Surrogate-model predictions

Task: estimate the ML-predicted r2SCAN meta-GGA result for diffusion of the Zn(Si)-V(Si) complex in NiSi2 (#225) (fluorite-type).
Answer: migration barrier 1.76 eV